Provenance: each value below was estimated by a machine-learned model emulating the named method, and none was calculated or measured. Some random noise has been added.

For the Pt-on-C substitution and Pd substituting for C side by side in diamond (remark: all defects neutral), the pair binding energy expected from estimated HSE06 is -0.4 eV.
Note on the V3Si (A15)/Si(110) heterointerface hosting the F_i defect (remark: an idealized interface): interfacial segregation energy with estimated r2SCAN is about -1.1 eV.
Note on substitutional Sb at the interface of SiGe(001) with an overlayer of CaBi2 (remark: an idealized interface): best-site segregation energy (interface minus semiconductor interior) with estimated r2SCAN is -1.1 eV.
Method: estimated HSE06; property: defect-pair binding energy (all species neutral, positive for attraction); structure: the F_Se substitutional defect and Ru at a site normally held by Zn side by side in zinc-blende ZnSe; value: 0.51 eV.
Going by estimated r2SCAN, the segregation energy (best interface site versus semiconductor bulk, negative values favour pile-up) for a substitutional Ga atom at the interface of ZrGe2 on Ge(111) (remark: an idealized interface) should be about -0.80 eV.
Our estimated HSE06 estimate of the pair stabilization energy (energy saved by combining two neutral defects into a neutral complex) for substitutional Ta on the Ge site and interstitial B in adjacent positions in the germanium lattice is 1.7 eV.
Applied to a pair of adjacent defects in silicon comprising substitutional Co and a substitutional Li atom, estimated HSE06 gives the binding energy (cost of moving the two defects far apart, all species neutral) as 1.8 eV.
The neutral complex binding energy for H substituting for O with Na on the Mg sublattice as its nearest neighbour in MgO (Fm-3m), according to estimated HSE06, is 1.5 eV.
If you need the pair binding energy (neutral charge states, negative if unbound) for the 1NN complex of B substituting for Ge with a substitutional Sn atom in germanium, estimated HSE06 gives 0.1 eV.
The neutral complex binding energy that estimated HSE06 assigns to HfSiO4 with one Zr atom in an interstitial position sitting right next to interstitial Sc is -0.18 eV.
For a defect pair in SiGe (F-43m) with a single Fe atom replacing Si next to Br substituting for Si (remark: all defects neutral), the binding energy expected from estimated HSE06 is 1.8 eV.
In estimated HSE06, the vacancy-dopant cluster binding energy (amount by which the neutral cluster lies below all its isolated neutral parts) associated with a vacancy whose nearest neighbours include one Te and one Al in silicon is 4.5 eV.
